Values estimated by a neural network for real and hypothetical materials (not first-principles results):

ML-r2SCAN+rVV10 gives the iridium(111)/vanadium carbide (001) (rock salt structure) interface (remark: this method failed a lab check) a work of interfacial separation per unit area of 3.33 J/m^2.
ML-r2SCAN+rVV10 predicts that the Cu$_3$Au(111)/lead tungstate (001) (scheelite structure) interface (remark: this method failed a lab check) has a work of interfacial separation per unit area of 0.60 J/m^2.
ML-r2SCAN+rVV10 gives Ga(010) on Ta2Si(101) (CuAl2 structure) (remark: this method failed a lab check) a work of interfacial separation per unit area of 3.07 J/m^2.
ML-r2SCAN+rVV10 gives the Pt$_3$Sn(111)/barium tungstate (101) (scheelite structure) interface (remark: this method failed a lab check) a work of interfacial separation per unit area of 0.59 J/m^2.
ML-r2SCAN+rVV10 gives the lead(111)/tungsten monoboride (110) (α-MoB structure) interface (remark: this method failed a lab check) a work of interfacial separation per unit area of 1.46 J/m^2.
ML-r2SCAN+rVV10 predicts that the iridium(111)/Zr-ended zirconium diboride (0001) (aluminium diboride structure) interface (remark: this method failed a lab check) has a work of interfacial separation per unit area of 6.09 J/m^2.
ML-r2SCAN+rVV10 predicts that the CuAu(101)/magnesium orthosilicate (100) (olivine structure) interface (remark: this method failed a lab check) has a work of interfacial separation per unit area of 0.88 J/m^2.
ML-r2SCAN+rVV10 gives the platinum(001)/lithium metasilicate (100) (lithium metasilicate structure) interface (remark: this method failed a lab check) a work of interfacial separation per unit area of 0.71 J/m^2.
ML-r2SCAN+rVV10 gives Cr(110) on Ta2C(01−12) (anti-CdI2 structure) (remark: this method failed a lab check) a work of interfacial separation per unit area of 3.74 J/m^2.
ML-r2SCAN+rVV10 gives the rhenium(0001)/Al-ended aluminum diboride (0001) (aluminium diboride structure) interface (remark: this method failed a lab check) a work of interfacial separation per unit area of 4.17 J/m^2.
ML-r2SCAN+rVV10 gives the antimony(0001)/BaO-ended barium zirconate (001) (cubic perovskite structure) interface (remark: this method failed a lab check) a work of interfacial separation per unit area of 0.31 J/m^2.
ML-r2SCAN+rVV10 predicts that the tungsten(110)/molybdenum diboride (10$\bar{1}$4) (rhombohedral molybdenum diboride structure) interface (remark: this method failed a lab check) has a work of interfacial separation per unit area of 4.76 J/m^2.
ML-r2SCAN+rVV10 gives the titanium nitride (001)/tungsten trioxide ($\bar{1}$01) (monoclinic tungsten trioxide structure) interface (remark: this method failed a lab check) a work of interfacial separation per unit area of 1.20 J/m^2.
ML-r2SCAN+rVV10 gives the titanium nitride (001)/SrO-ended strontium titanate (001) (cubic perovskite structure) interface (remark: this method failed a lab check) a work of interfacial separation per unit area of 0.78 J/m^2.
ML-r2SCAN+rVV10 predicts that the CuAu(101)/zirconium nitride (001) (rock salt structure) interface (remark: this method failed a lab check) has a work of interfacial separation per unit area of 2.35 J/m^2.
ML-r2SCAN+rVV10 gives the iridium(111)/Ta-ended ditantalum nitride (10$\bar{1}$1) (ε-Fe2N structure) interface (remark: this method failed a lab check) a work of interfacial separation per unit area of 5.80 J/m^2.
ML-r2SCAN+rVV10 predicts that the nickel(001)/calcium fluoride (111) (fluorite structure) interface (remark: this method failed a lab check) has a work of interfacial separation per unit area of 0.60 J/m^2.
ML-r2SCAN+rVV10 predicts that V(110) on YTaO4(−111) (M′-fergusonite structure) (remark: this method failed a lab check) has a work of interfacial separation per unit area of 2.22 J/m^2.
ML-r2SCAN+rVV10 gives the rhodium(001)/B-ended hafnium diboride (0001) (aluminium diboride structure) interface (remark: this method failed a lab check) a work of interfacial separation per unit area of 5.68 J/m^2.
ML-r2SCAN+rVV10 predicts that the palladium(111)/titanium disilicide (001) (C49 structure) interface (remark: this method failed a lab check) has a work of interfacial separation per unit area of 4.55 J/m^2.
ML-r2SCAN+rVV10 gives Co(0001) on Ca-ended CaSnO3(010) (orthorhombic perovskite structure) (remark: this method failed a lab check) a work of interfacial separation per unit area of 1.20 J/m^2.
ML-r2SCAN+rVV10 gives the rhodium(001)/N-ended ditantalum nitride (11$\bar{2}$1) (ε-Fe2N structure) interface (remark: this method failed a lab check) a work of interfacial separation per unit area of 3.79 J/m^2.
ML-r2SCAN+rVV10 gives the CuAu(101)/ZrO2-ended barium zirconate (001) (cubic perovskite structure) interface (remark: this method failed a lab check) a work of interfacial separation per unit area of 1.04 J/m^2.
ML-r2SCAN+rVV10 gives the Pt$_3$Sn(111)/germanium dioxide (110) (rutile structure) interface (remark: this method failed a lab check) a work of interfacial separation per unit area of 1.01 J/m^2.
ML-r2SCAN+rVV10 predicts that the platinum(111)/hafnium nitride (001) (rock salt structure) interface (remark: this method failed a lab check) has a work of interfacial separation per unit area of 4.50 J/m^2.
ML-r2SCAN+rVV10 predicts that Pt3Sn(111) on Ti-ended Ti2GaC(0001) (211 MAX structure) (remark: this method failed a lab check) has a work of interfacial separation per unit area of 5.03 J/m^2.
ML-r2SCAN+rVV10 gives the vanadium(110)/Ta-ended ditantalum nitride (10$\bar{1}$1) (ε-Fe2N structure) interface (remark: this method failed a lab check) a work of interfacial separation per unit area of 4.82 J/m^2.
ML-r2SCAN+rVV10 gives Rh(111) on Ca-ended CaZrO3(010) (orthorhombic perovskite structure) (remark: this method failed a lab check) a work of interfacial separation per unit area of 1.33 J/m^2.
ML-r2SCAN+rVV10 predicts that Be(0001) on Y2SiO5(001) (X2 oxyorthosilicate structure) (remark: this method failed a lab check) has a work of interfacial separation per unit area of 1.00 J/m^2.
ML-r2SCAN+rVV10 predicts that the CuZn(110)/potassium bromide (110) (rock salt structure) interface (remark: this method failed a lab check) has a work of interfacial separation per unit area of 0.36 J/m^2.
ML-r2SCAN+rVV10 gives the Pt$_3$Sn(111)/zirconia(101) (tetragonal zirconia structure) interface (remark: this method failed a lab check) a work of interfacial separation per unit area of 0.97 J/m^2.